# Learned estimates of DFT results for materials that may not exist

When monoclinic Be4 Ge1 Hf3 O12 in P2/m, No. 10 is calculated with ML-G0W0 with spin-orbit coupling, the predicted band-gap energy is 6.74 eV.
When Y6Ge5Se7 in Cmm2 is calculated with ML-HSE, the predicted band-gap energy is 0.00 eV.